According to ML-r²SCAN, Sc5Ge4 [P1] has a bulk modulus B of 86 GPa.